Estimates, from a fitted model

# ML-estimated band gap [eV]; ML-estimated average volume per atom [Å³]
Co2O3, 1.51 9.0
Br7 Ge1 Na3, 2.88 30
Mn0.2Fe0.8Br3, 1.86 29
CsSbSe0.5S1.5O8, 3.88 15.9
KCuBr3, 1.83 28
GeS1.6O0.4, 3.43 23
Bi1 Br7 Rb1 Sb1, 2.48 35
AlN2SeS2Cl4.98F0.02, 2.98 26